Within ML-HSE06 hybrid DFT, InGa3O3P2 (P63/mmc) is found to have an estimated E$_g$^dir of 2.20 eV. Sr$_3$SbN (P6$_3$/mmc) was studied in ML-r²SCAN+rVV10 and r²SCAN, where its m*$_{pol}$ (electron) equals 0.325 m0.